The following values are all machine-learning estimates of the named functional's results, rather than calculations or measurements. Some random noise has been added.

Going by ML-estimated r2SCAN, the interfacial segregation energy (energy at the preferred interface site, taking the semiconductor interior as zero) for an extra F atom between lattice sites at the interface of Si(001) with an overlayer of TaB2 (AlB2 type) (remark: an idealized interface) should be -1.7 eV.
With ML-estimated r2SCAN, the interfacial dopant segregation energy for interstitial Ti at the RhGa/SiGe(110) interface (remark: an idealized interface) is -2.2 eV.
ML-estimated r2SCAN predicts the segregation energy (minimum dopant energy over interface sites minus its energy within the semiconductor) for the Mo (bcc)/Si(111) interface with In at a site normally held by Si (remark: an idealized interface) to be -1.3 eV.
In ML-estimated r2SCAN, the segregation energy per atom (most stable interface position minus a position inside the semiconductor) associated with S occupying one Si site at the interface that SiGe(001) forms with Ti5Si3 (Mn5Si3 type) (remark: an idealized interface) is -3.8 eV.
The ML-estimated r2SCAN prediction for the interface segregation energy of an extra Mn atom between lattice sites where Ti (hcp) meets Si(110) (remark: an idealized interface) is -3.4 eV.
For reference, the ML-estimated r2SCAN segregation energy (negative when the best interface site is more stable than a site inside the semiconductor) for C at an interstitial site at the plane of contact between amorphous ErLaO3 and Si(001) (remark: an idealized interface; a learned potential made the glass) is -2.62 eV.
Based on ML-estimated r2SCAN, the best-site segregation energy (interface minus semiconductor interior) for one Al atom in place of a host Si atom at the interface that Si(111) forms with Pd (remark: an idealized interface) is estimated at about -1.5 eV.
For a system consisting of substitutional C on the Si site sitting between the Mo3Si film and the Si(111) surface (remark: an idealized interface), the ML-estimated r2SCAN interface segregation energy is 0.14 eV.
With exchange and correlation described by ML-estimated r2SCAN, the dopant segregation energy (positive if the dopant prefers the semiconductor interior to every interface site) for an interstitial Al atom at the interface of Si(110) with an overlayer of Mo (bcc) (remark: an idealized interface) is -2.8 eV.
Within ML-estimated r2SCAN, the best-site segregation energy for one Mn atom in an interstitial position at the plane of contact between amorphous Al2Mg2O5 and Si(001) (remark: an idealized interface; a learned potential made the glass) comes to -0.3 eV.
